LuCeI6 in P63/m was studied in ML-r²SCAN+rVV10, where its m$_h$* equals 14.3 m0.